Machine-learned estimates follow: all values approximate what the named method would give, and none is a calculation or measurement. Some random noise has been added.

Going by estimated r²SCAN, the segregation energy (energy change on moving the dopant from inside the semiconductor to its most stable interface site) for P occupying one Si site at the SiGe(110) face beneath a layer of calcium (fcc) (remark: an idealized interface) should be -0.9 eV.
The estimated r²SCAN+rVV10 prediction for the relaxed work of separation of platinum(111) bonded to PtCoO2(01-12) with 1.9e14 Si atoms per square centimetre in between (remark: this method has passed no lab check, and failed one on pairs that react) is 2.2 J m-2.
The estimated HSE06 number for the pair binding energy (neutral pair from neutral constituents, positive = bound) of N on O's site next to interstitial Na in tetragonal SrTiO3 (I4/mcm) is 2.2 eV.
The entry for Y on Ge's site next to interstitial Mo in alpha-quartz GeO2 (P3121) records the estimated HSE06 E_bind (neutral defects, > 0 is attractive) as about 5.93 eV.
The estimated HSE06 result for the binding energy for neutral defects (positive = bound) of substitutional Sc paired with N in an interstitial position in Si is 2.2 eV.
Estimated HSE06 | a Sn substitutional complexed with a Ta substitutional in germanium | binding energy E$_{b}$ for neutral pair from neutral constituents (energy released on pairing) | about -0.5 eV
As for a single N atom replacing Si at the junction of zirconium monogermanide and silicon(111) (remark: an idealized interface), the segregation energy with estimated r²SCAN comes out at -3.8 eV.
In the case of a layer of iridium(111) on a substrate of tetragonal zirconia-structured zirconia(101) with 6.6 S atoms per square nanometre sandwiched between them (remark: this method failed a lab check: a work of adhesion's change between two substrates), the work of separation (relaxed separated slabs minus the joined interface, per unit area, with the impurity on its preferred side) from estimated r²SCAN+rVV10 is about 0.4 J m-2.
The predicted binding energy (positive if they attract) (between neutral defects) for a rhenium substitutional on hafnium paired with a tellurium substitutional on oxygen (Re_Hf–Te_O) in HfZrO4 (No. 7, an ordered alloy), using estimated HSE06, is 1.9 eV.
For the interface segregation energy for interstitial S at the interface between Er5Si3 and silicon(111) (remark: an idealized interface), the estimated r²SCAN value is -7.72 eV.
If you need the binding energy of the complex (neutral pair from neutral constituents, isolated defects minus complex) for a complex of Ru in an interstitial position and C on the O site in zircon-type HfSiO4, estimated HSE06 gives 5.5 eV.
[estimated r²SCAN] The minimum segregation energy (interface minus semiconductor interior, at the most favourable site) for Al2Si2O7 on germanium(001) with interstitial Cl at the interface (remark: an idealized interface; a learned potential made the glass) is -2.01 eV.
Method: estimated r²SCAN; property: relaxed separation work; structure: the molybdenum(110)/cobalt monosilicide (110) interface with S at an areal density of 8.6 nm^-2 (remark: not checked against measurements); value: 0.30 J m-2.
If estimated HSE06 is used for the Cr-Ta pair (Cr_i–Ta_i) in monoclinic InGaZnO4 (IGZO) (P2/m, alloy in an ordered configuration), the resulting binding energy E_b (neutral defects, positive means attraction) is about 0.34 eV.
Estimated r²SCAN+rVV10 work of separation (relaxed separated slabs minus the joined interface, per unit area, with the impurity on its preferred side) for ruthenium aluminide (110) bonded to scandium diboride (10-11) with F at a coverage of 0.14 ML in between (remark: this method has passed no lab check, and failed one on pairs that react): 2.28 J m-2.
With the estimated r²SCAN+rVV10 functional, the work of separation (relaxed separated slabs minus the joined interface, per unit area, with the impurity on its preferred side) for silver(001) on ditungsten carbide (111) with a sheet density of 3.1e14 N atoms per cm² where the two meet (remark: this method has passed no lab check, and failed one on pairs that react) works out to 1.5 J m-2.
